Surrogate-model predictions

1. K2PtCl4(001) covered by Pt(111): ML-estimated r²SCAN+rVV10 (remark: this method failed a lab check: work of separation) work per unit area to separate the interface into two free surfaces 0.3 J/m^2
2. CuCrO2(1-102) covered by LaOCl(001): ML-estimated r²SCAN+rVV10 work per unit area to separate the interface into two free surfaces 0.6 J/m^2
3. R-3c AlF3(0001) on R-3c IrF3(0001): ML-estimated r²SCAN+rVV10 work per unit area to separate the interface into two free surfaces 0.8 J/m^2
4. F-43m GaP(110) on R-3m NaLuS2(10-14): ML-estimated r²SCAN+rVV10 work per unit area to separate the interface into two free surfaces 0.6 J/m^2
5. Ti5Si3(10-10) covered by Nb5Ge3(110): ML-estimated r²SCAN+rVV10 work per unit area to separate the interface into two free surfaces 4.3 J/m^2
6. AgMg(110) on LiGaO2(010) (β-NaFeO2 structure): ML-estimated r²SCAN+rVV10 (remark: this method failed a lab check: a work of adhesion's change between two substrates) reversible work per unit area to separate the interface into two free surfaces 1.4 J/m^2
7. SrTe(100) covered by Mg(0001): ML-estimated r²SCAN+rVV10 (remark: this method failed a lab check: work of separation) work per unit area to separate the interface into two free surfaces 0.4 J/m^2
8. LaSF(001) covered by YSi(111): ML-estimated r²SCAN+rVV10 (remark: this method failed a lab check: work of separation) work per unit area to separate the interface into two free surfaces 1 J/m^2
9. BiOI(001) covered by HfN(100): ML-estimated r²SCAN+rVV10 (remark: this method failed a lab check: work of separation) work per unit area to separate the interface into two free surfaces 0.8 J/m^2
10. TiAlN2(110) [rock salt (100)] covered by In(110): ML-estimated r²SCAN+rVV10 work per unit area to separate the interface into two free surfaces 0.8 J/m^2
11. NbIr(110) covered by Mo3Al2C(110): ML-estimated r²SCAN+rVV10 work per unit area to separate the interface into two free surfaces 4.6 J/m^2
12. CaTi2O4(021) covered by LiPd(10-10): ML-estimated r²SCAN+rVV10 work per unit area to separate the interface into two free surfaces 3.1 J/m^2
13. RbAu(110) covered by HfTe2(0001): ML-estimated r²SCAN+rVV10 (remark: this method failed a lab check: work of separation) work per unit area to separate the interface into two free surfaces 0.4 J/m^2
14. Cmmm Ta5B6(010) on I4/mcm RbN3(001): ML-estimated r²SCAN+rVV10 (remark: this method failed a lab check: work of separation) work per unit area to separate the interface into two free surfaces 2.2 J/m^2
15. tetragonal PbTiO3(100) covered by ScPt3(100): ML-estimated r²SCAN+rVV10 (remark: this method failed a lab check: work of separation) work per unit area to separate the interface into two free surfaces 2.5 J/m^2
16. Ca4Bi2O(001) covered by Zr2Si(001): ML-estimated r²SCAN+rVV10 (remark: this method failed a lab check: work of separation) work per unit area to separate the interface into two free surfaces 1.5 J/m^2